Properties predicted by machine learning for known or invented materials.

rhombohedral PdIrO4 (No. 166) by ML-r2SCAN+rVV10 → abs(P(EF)) 18.3 %